Approximate values from a learned model for materials that may not exist (not calculations):

At the ML-r²SCAN level, orthorhombic YLaRh2Zn [Imm2] shows a bulk modulus of 100 GPa.
At the ML-r²SCAN level, monoclinic MgBe4Al2Ge2N8 [P2/c] shows a static dielectric constant of 10.7.
At the ML-r²SCAN level, C in the Co matrix (T = 900 K) shows a free energy of segregation to grain boundaries of -0.64 eV.
According to ML-DD-RSH-CAM with spin-orbit coupling, BaCaMg2Be2N4 [R-3] has a predicted band gap of 3.43 eV.